Machine-learning estimates, not calculations

## P6/mmm ThNi2(10-10)/P21/c Pt5Se4(001)
ML-estimated r2SCAN+rVV10 results
ideal work of separation (W_sep): 2.7 J/m2

## Pm-3m LiTl(100) on Pmc21 ScAlN2(110) [wurtzite (10-10)]
ML-estimated r2SCAN+rVV10 results
remark: this method failed a lab check: work of separation
ideal work of separation (W_sep): 1.5 J/m2

## Cmc21 BaZnF4(010)/Fd-3m Ca2Nb2O7(110)
ML-estimated r2SCAN+rVV10 results
ideal work of separation (W_sep): 0.6 J/m2

## Im-3m W(111) on Fd-3m Si(111)
ML-estimated r2SCAN+rVV10 results
remark: this method failed a lab check: work of separation
ideal work of separation (W_sep): 4.5 J/m2

## Pm-3m FeRh(111)/P63/mcm Y5Si3(0001)
ML-estimated r2SCAN+rVV10 results
ideal work of separation (W_sep): 3.1 J/m2

## P-3m1 TiSe2(0001)/6H SiC(0001)B
ML-estimated r2SCAN+rVV10 results
remark: this method failed a lab check: work of separation
ideal work of separation (W_sep): 0.9 J/m2

## Fm-3m Au(100) on Fd-3m Ge(110)
ML-estimated r2SCAN+rVV10 results
remark: this method failed a lab check: work of separation
ideal work of separation (W_sep): 2.1 J/m2

## I4/mmm NbPd3(101)/I4/mcm Mo5Ge3(101)
ML-estimated r2SCAN+rVV10 results
ideal work of separation (W_sep): 4.5 J/m2

## Im-3m Ta(100) on P42/nmc HfO2(001)
ML-estimated r2SCAN+rVV10 results
remark: this method failed a lab check: work of separation
ideal work of separation (W_sep): 2.4 J/m2

## Cmcm Fe3Al2Si4(001)/Fm-3m PbS(111)
ML-estimated r2SCAN+rVV10 results
remark: this method failed a lab check: work of separation
ideal work of separation (W_sep): 1.3 J/m2

## F-43m ZnTe(110)/Ibam SiSe2(010)
ML-estimated r2SCAN+rVV10 results
ideal work of separation (W_sep): 0.2 J/m2

## Pm-3m ScRh3(110) on R-3m RbNdS2(10-11)
ML-estimated r2SCAN+rVV10 results
remark: this method failed a lab check: work of separation
ideal work of separation (W_sep): 1.2 J/m2